Learned estimates of DFT results for known or invented materials (not simulated directly):

formula, symmetry, functional, shear modulus [GPa]
B1 Be1 N1 Zr2, R3̄m, ML-r2SCAN, 175
Ag3 Ga1 O4 Pd1, C2, ML-r2SCAN, 23.9
NbNi6Si, Pm-3m, ML-r2SCAN, 94
B2 Mg1 Se4, I4̄, ML-r²SCAN+rVV10, 31.5
F6 K1 Na1 Ti1, P2₁2₁2₁, ML-r²SCAN+rVV10, 14.6
Se8 Sr1 Zr4, R3̄m, ML-r2SCAN, 24.9
ScRhIrZn, Pmmm, ML-r2SCAN, 78
KNbO4, P21/c, ML-r²SCAN+rVV10, 19.6